Calculated results with some random noise added

Calculations on an oxygen vacancy next to strontium incorporated on the hafnium sublattice in hafnium zirconate (Pc) (ordered alloy) with approximate HSE06 hybrid DFT yield a trap level Et − Ev (−/0) of 4.06 eV.